Estimated by a model fitted to DFT

## gallium(III) oxide (C2/m, no. 12), interstitial vanadium diffusion, β-phase, charge state +2
ML-hybrid DFT (HSE06) results
migration barrier: 0.9 eV

## CdTe (F-43m), Ta migration by the interstitial mechanism, zinc-blende, charge +3
ML-estimated DFT (r2SCAN) results
migration barrier: 1.09 eV

## YF3 (Pnma), Sb migration by the interstitial mechanism, orthorhombic, charge -1
estimated hybrid DFT (HSE06) results
migration barrier: 0.7 eV

## magnesium oxide (Fm3̄m, no. 225), interstitial Te (Teᵢ) diffusion, rock-salt, charge state +2
ML-estimated hybrid DFT (HSE06) results
migration barrier: 1.58 eV

## tin dioxide (P4₂/mnm, no. 136), interstitial Cr (Crᵢ) diffusion, rutile, charge state +1
ML-DFT (r2SCAN) results
migration barrier: 0.44 eV

## yttria (Ia3̄, no. 206), interstitial Co (Coᵢ) diffusion, bixbyite, charge state +3
estimated DFT (r2SCAN) results
migration barrier: 1.64 eV

## titanium nitride (Fm3̄m, no. 225), N-vacancy-assisted migration of N-site Ca, rock-salt
ML-predicted DFT (r2SCAN) results
migration barrier: 3.49 eV

## zinc selenide (F4̄3m, no. 216), interstitial Ru (Ruᵢ) diffusion, zinc-blende, charge state +2
surrogate DFT (r2SCAN) results
migration barrier: 1 eV